Q: What does ML-HSE06 give for a rhombohedral Cd4Ag2Se6S3(11-20) slab (R3c) (from the bulk band edges)?
A: The ionization potential is 5.51 eV.

Task: estimate the ML-r2SCAN+rVV10 with HSE06 band edges result for a PdTe2 contact to 1L-MoSSe (Se side down) (remark: this method failed a lab check).
Answer: E_c − E_F at the interface 1.09 eV

Q: What does ML-r²SCAN give for Nb2Al5V2In5Cu2 (P-4m2)?
A: The r2SCAN plasma frequency is 1.86 eV.

Q: What does ML-r2SCAN with hybrid band edges give for amorphous Tb0.8Ge0.2O1.6 on a 4H-SiC substrate (remark: a learned potential made the glass; this method failed a lab check; 4f levels left out)?
A: The ΔE_c (insulator relative to the semiconductor) is 0.12 eV.

Q: What does ML-r2SCAN+rVV10 give for a CuAu(101) coating on C(110) (diamond structure) (remark: this method failed a lab check)?
A: The ideal work of separation (W_sep) is 2.62 J/m2.

Q: What does ML-r²SCAN give for an orthorhombic BaYCuS3(010) slab (Cmcm)?
A: The ionization potential is 2.32 eV.

Task: estimate the ML-HSE06+SOC result for the ZnxCd1−xSe (x = 0.1875)/Zn0.1875Cd0.3125Mg0.5Se heterojunction, coherently strained to (001)-oriented In0.375Al0.625P (remark: this method failed a lab check).
Answer: ΔE_v (first layer relative to the second layer) 0.44 eV

Q: What does an ML model of the study of a defect (r2SCAN, against HSE06's band edges) give for the point defect B_i in orthorhombic MgZrSnO4 (Pnma) (remark: further charges may be stable)?
A: The E_form (mid-gap Fermi level, growth conditions favoring the defect) is 3.91 eV.

Task: estimate the ML-r²SCAN result for tetragonal La5InNi5S8 (P4/mmm).
Answer: resistivity ρ at 300 K 90 uOhm cm

Task: estimate the ML-r²SCAN result for trigonal Ca2MgZnAs2Cl2 (P3m1).
Answer: hole mass 0.85 mₑ

Q: What does ML-DD-RSH-CAM give for the point defect Nb_Hf in monoclinic Tl2HfSe3 (P21/m) (remark: further charges may be stable)?
A: The (0/1-) thermodynamic transition level above the valence band edge is 0.64 eV.

Q: What does ML-r²SCAN give for tetragonal SrCuSn6 (P4/mmm)?
A: The ΔE_f is -0.11 eV/atom.

Q: What does ML-r²SCAN give for tetragonal Rh2Cu3AgAl4 (P-4m2)?
A: The K_0 is 158 GPa.

Q: What does ML-r²SCAN give for a monoclinic Ba2Sr2LiSn12Pb(11-1) slab (Cm)?
A: The WF is 3.68 eV.

Q: What does ML-HSE06 give for tetragonal PbLa2Hf4O12 (I4/mmm)?
A: The optical dielectric constant is 4.48.

Task: estimate the ML-r²SCAN result for the (10-11) surface of WB2 (P6/mmm).
Answer: WF 4.73 eV